A fitted model's guesses for possibly hypothetical materials:

Calculations on Ti$_2$InO(10$\bar{1}$0) surface (P6$_3$/mmc, #194) with ML-r2SCAN meta-GGA yield an adsorption energy of CO by r2SCAN of -1.52 eV.

Calculations on Au$_{37}$Bi$_2$(11$\bar{2}$0) surface (P$\bar{3}$, #147) with ML-r2SCAN meta-GGA yield an adsorption energy of S by r2SCAN of -0.52 eV.

Calculations on Ti$_3$V$_2$Ga(110) surface (P4/mmm, #123) with ML-RPBE yield an adsorption energy of OH by RPBE of -1.99 eV.

Calculations on manganese(II) telluride(10$\bar{1}$0) surface (P6$_3$/mmc, #194) with ML-BEEF-vdW, on RPBE's structures yield an adsorption energy of H by BEEF-vdW of 0.54 eV.

With ML-BEEF-vdW, on RPBE's structures, we obtain for Y$_4$C$_2$Se(31$\bar{4}$2) surface (R$\bar{3}$m, #166) an adsorption energy of H by BEEF-vdW of -1.00 eV.

Calculations on the (102) surface of AgCd2InS4 (I-42m) with ML-RPBE yield an adsorption energy of H by RPBE of 0.56 eV.

With an ML model of the study of adsorption in HSE06 (starting from r²SCAN's structures), we obtain for HfBe$_3$(111) surface (Pm$\bar{3}$m, #221) an adsorption energy of N by HSE06 of -2.45 eV.

With ML-RPBE, we obtain for Ta$_4$N(100) surface (I4$_1$md, #109) an adsorption energy of N by RPBE of -2.72 eV.

With ML-RPBE, we obtain for the (130) surface of GdHf4VGe4 (P4/m) an adsorption energy of H by RPBE of -1.02 eV.

With ML-RPBE, we obtain for ZrCo$_3$(210) surface (Pm$\bar{3}$m, #221) an adsorption energy of H by RPBE of -0.68 eV.

Calculations on NbMn$_{31}$Sb$_8$In$_{12}$(001) surface (Pm, #6) with ML-RPBE yield an adsorption energy of OH by RPBE of -0.55 eV.

With an ML model of the study of adsorption in HSE06+D4 (starting from r²SCAN's structures), we obtain for Ni$_2$YGa(110) surface (Fm$\bar{3}$m, #225) an adsorption energy of H by HSE06+D4 of -0.98 eV.

Calculations on germanium carbide(100) surface (Fm$\bar{3}$m, #225) with ML-RPBE yield an adsorption energy of H by RPBE of -0.42 eV.

Calculations on Sc$_6$CN$_2$(101) surface (C2/m, #12) with ML-RPBE yield an adsorption energy of CH3 by RPBE of -0.23 eV.

With ML-RPBE, we obtain for Sr$_6$SiAg$_2$GeAs$_6$(1$\bar{1}$1) surface (P$\bar{1}$, #2) an adsorption energy of CO by RPBE of -0.43 eV.

With ML-RPBE, we obtain for Sn$_2$Mo$_2$Te(0001) surface (P$\bar{3}$m1, #164) an adsorption energy of O by RPBE of 0.88 eV.